Estimates, from a fitted model

For each compound: ML-estimated band gap [eV]; ML-estimated thermal conductivity [W/(m K)]; ML-estimated high-frequency dielectric constant; ML-estimated atomic volume [Å³]
KV2FeO7: 1.8, 2.76, 4.03, 14.71
TeSbSe3: 1.0, 0.71, 15.3, 28.0
Li2EuGeO4: 2.8, 3.46, 3.26, 11.96
SmAsSe: 0.9, 1.86, 13.9, 23.1
Li2Cd3(TeO3)4: 4.0, 1.18, 3.84, 15.07
BaCu3Pd0.08V1.92H2O10 (C2/m): 2.0, 1.81, 4.19, 11.69
In6Ge2CuO9: 2.2, 2.32, 5.7, 14.14
Bi2Te0.15Se0.85I2O11: 3.6, 0.91, 4.59, 15.11
BaNb2As2O11: 3.4, 2.09, 3.85, 14.54
Rb4BeNb2Ag2Se9: 2.0, 0.61, 4.88, 29.8
Ge0.9Sn0.1Se2: 2.2, 1.68, 6.6, 28.0
MgZnGe (F-43m): 0.64, 7.7, 17.1, 18.95
NaTi3Si2P6O25: 3.5, 3.27, 2.97, 13.07
Ba0.02Eu0.98O: 1.1, 2.43, 7.9, 17.13
Mn0.91Al0.09O: 3.8, 4.35, 4.44, 11.25
BaCdGeS4: 3.3, 1.09, 4.91, 26.2
Gd3GaNiO7: 3.9, 2.22, 4.20, 12.59
AlP4S8 (F-43m): 2.7, 1.98, 5.5, 23.8
CdK2SiO4: 4.3, 2.09, 2.75, 15.53
InGa2Sb3: 0.47, 7.2, 14.9, 30.3
Ba3LaScS6: 2.6, 0.83, 5.5, 26.9
MgAl2Se4: 3.5, 2.54, 5.3, 23.8
FeNiO2: 2.5, 10.8, 5.2, 9.97
Nd3CuLa0.8Ho0.2S7 (P63): 2.1, 0.88, 7.0, 22.2
K8Cd3Te3Se4: 2.5, 0.93, 4.23, 34.9
Ba5Ga4Te4S7: 2.2, 0.84, 5.4, 29.6
Nb2Cd2Se7: 1.0, 0.90, 10.5, 24.1
Cr0.2Mo0.8Pb2O5: 3.5, 1.07, 4.53, 16.81
SbAsS0.3O2.7: 3.2, 1.45, 4.67, 16.66
Dy0.97Ho0.03H3O3: 5.6, 3.07, 3.24, 8.71
Cl6Cs2GdK: 5.9, 0.84, 2.61, 34.5
Cs2SeI2Br4: 1.8, 0.421, 5.2, 37.4